Estimates, from a fitted model

Si0.04Sn0.96S (Pnma, no. 62) is known to have a room-temperature ML-estimated forbidden gap of 1.0 electron volts.
Nd12TlSe9N3Cl10 is known to have a room-temperature ML-estimated forbidden gap of 2.5 electron volts.
BiCl0.6Br0.4O (P4/nmm, no. 129) is known to have a room-temperature ML-estimated forbidden gap of 3.0 electron volts.
CaMnH9 is known to have a room-temperature ML-estimated forbidden gap of 3.0 electron volts.
Li3YO3 (P-1, no. 2) is known to have a room-temperature ML-estimated forbidden gap of 6.1 electron volts.
Y2ZnCdIn2S8 is known to have a room-temperature ML-estimated forbidden gap of 2.7 electron volts.
SiBr1.6Cl2.4 is known to have a room-temperature ML-estimated forbidden gap of 5.8 electron volts.
CdSiH2O4 is known to have a room-temperature ML-estimated forbidden gap of 4.8 electron volts.
CaAg2GeS4 (I-42m) is known to have a room-temperature ML-estimated forbidden gap of 1.7 electron volts.
K2SN1.84Cl0.16O5 is known to have a room-temperature ML-estimated forbidden gap of 4.0 electron volts.
Cu0.5GePb1.65Sn0.1S4 is known to have a room-temperature ML-estimated forbidden gap of 1.5 electron volts.
ZnMoN2 is known to have a room-temperature ML-estimated forbidden gap of 1.1 electron volts.
Sr2Mn2Ti3P4O22 is known to have a room-temperature ML-estimated forbidden gap of 2.3 electron volts.
In0.1Ga0.9CuS2 is known to have a room-temperature ML-estimated forbidden gap of 2.6 electron volts.